Machine-learning estimates, not calculations

Crystal, Symmetry, Case, Functional, Remark, Result
cubic Sc2O3, Ia-3, Hf on Sc's site next to interstitial K, ML-estimated HSE, shallow levels aren't counted, transition level above valence band (0/-1) 5.69 eV
alpha-quartz SiO2, P3221, B on Si's site next to P on O's site, ML-predicted HSE, shallow levels aren't counted, transition level above valence band (+2/+1) 1.61 eV